Crystal & Space group & Case & Method & Remark & Result \\
\hline
trigonal Bi$_4$SrSi$_3$O$_{13}$ & P-3 & - & ML-HSE06 & - & estimated band gap 4.6 eV \\
fcc In & - & rhodium dissolved at low concentration & ML-r²SCAN & - & heat of solution from its element -0.3 eV \\
two-layer Y$_2$PI$_2$ & - & - & ML-r2SCAN+rVV10 & this method failed a lab check & work of separation 0.23 J/m² \\
Sr3Ga8NiC8 & P2 & - & ML-r²SCAN & - & static dielectric constant 21 \\
Mn3Ga2 & I4/mmm & - & ML-r²SCAN & - & estimated band gap 0.0 eV \\
tetragonal RbFrH$_2$ & P4/mmm & - & ML-r²SCAN & - & electronic permittivity by r2SCAN 3.0 \\
β-In$_{0.25}$Ga$_{1.75}$O$_3$/β-AlGaO$_3$, pseudomorphic on β-AlIn$_{0.25}$Ga$_{0.75}$O$_3$(−201) & - & - & an ML model of a dielectric-dependent hybrid + spin-orbit coupling & this method failed a lab check & hole barrier from the first layer into the second 0.3 eV \\
AuCa on amorphous ZrO2 with 4.5 O/nm² between them & - & - & ML-r²SCAN & a learned potential made the glass; this method failed a lab check & effective work function 3.8 eV \\
monoclinic AgPSe$_4$ & C2/c & - & ML-r²SCAN & - & electron effective mass 1.0 m_e \\
rhombohedral TaBa$_3$NaO$_6$ & R-3c & - & ML-r²SCAN & - & hole mass 5 m_e \\
tetragonal Al$_7$Ca$_2$(1 0 7) surface & I4/mmm & - & ML-r²SCAN & - & work function 3.8 eV \\
largely disordered LaNi on amorphous ZrO2 with 4.5 O/nm² between them & - & - & ML-r²SCAN & a learned potential made the glass & unrelaxed work of separation 4.0 J/m² \\
Mg2RhTaO6 & I4/m & Rh on Ta's site & ML-HSE06 & further charges may be stable & transition level above valence band (0/-1) 0.8 eV \\
orthorhombic SnCu$_3$BiS$_4$ & Pbca & 300 K & ML-r2SCAN+rVV10 & - & isotopically pure lattice thermal conductivity 1.2 W/(m K) \\
orthorhombic La$_5$P$_6$ & Cmmm & phosphorus diffusing interstitially, path: the easiest & ML-r2SCAN on a learned potential's paths & - & migration barrier 0.9 eV \\
tetragonal SnSc$_2$CaN$_4$ & I-42m & - & ML-r²SCAN & - & formation energy -1.2 eV/atom \\
hexagonal Ba$_4$Sr$_2$Ge$_3$Pd$_6$ & P6$_3$/mmc & neutral V$_{Sr}$ center, in the strontium-rich limit & ML-r²SCAN & - & formation energy 2.2 eV \\
Pt$_3$Sn(111) on top of Mo$_2$C(111) & - & - & ML-r2SCAN+rVV10 & this method failed a lab check & work of separation 3.5 J/m² \\
Sc2Fe3In & R-3m & (0001) surface & ML-RPBE & - & adsorption energy of CO by RPBE -2.2 eV \\
tetragonal U$_2$O$_2$Te(0 0 1) surface & I4/mmm & - & ML-r²SCAN & - & surface energy 0.7 J/m2 \\
amorphous 64.1TiO$_2$–28.2Al$_2$O$_3$–7.7BaO (mol%) & - & - & ML-r2SCAN with HSE06's shift & a learned potential made the glass; this method failed a lab check & estimated Tauc gap 4.3 eV \\
SnSe(100) (Pnma) on top of cubic RuSi(100) & - & - & ML-r2SCAN+rVV10 & this method failed a lab check & work of separation 1.5 J/m² \\
β-Al$_{0.75}$In$_{0.5}$Ga$_{0.75}$O$_3$/β-Al$_{1.25}$In$_{0.5}$Ga$_{0.25}$O$_3$, pseudomorphic on β-Al$_{1.5}$Ga$_{0.5}$O$_3$(010) & - & - & an ML model of a dielectric-dependent hybrid + spin-orbit coupling & this method failed a lab check & electron barrier from the first layer into the second 0.5 eV \\
hexagonal CaOsP$_2$(0001) surface & P6$_3$/mmc & - & ML-r²SCAN & - & work function 2.6 eV \\